Machine-learning estimates, not calculations

Crystal  Functional  Remark  Work of separation [J m⁻²]
Dy(0001) with a PdGa(111) overlayer  estimated r²SCAN+rVV10  -  3.5
CuGaS₂(110) with a LiCl(100) overlayer  estimated r²SCAN+rVV10  -  0.3
TbHg(100) with a Fe(110) overlayer  estimated r²SCAN+rVV10  -  3.3
MgV₂O₆(001) with a CaF₂(111) overlayer  estimated r²SCAN+rVV10  -  0.5
Dy(101̄0) with a MgB₂(101̄0) overlayer  estimated r²SCAN+rVV10  -  4
CaF₂(111) with a NbSi₂(101̄0) overlayer  estimated r²SCAN+rVV10  this method failed a lab check: work of separation  0.8
R-3m Bi4Se3(0001) on F-43m GaSb(111)A  estimated r²SCAN+rVV10  this method failed a lab check: work of separation  0.6
Sc(0001) on a Ti₂N(111) substrate  estimated r²SCAN+rVV10  this method has passed no lab check, and failed one on pairs that react  3
ThN(111) with a TiW(110) [bcc (110)] overlayer  estimated r²SCAN+rVV10  -  3.4
P-4m2 InGaP2(100) [zincblende (110)] on P4/nmm BaZrN2(001)  estimated r²SCAN+rVV10  -  0.6
R-3m PtCoO2(0001) on Fm-3m Li2O(111)  estimated r²SCAN+rVV10  this method failed a lab check: work of separation  1.4
Pm-3m VTc(110) on P6/mmm LaZn5(10-10)  estimated r²SCAN+rVV10  -  3.5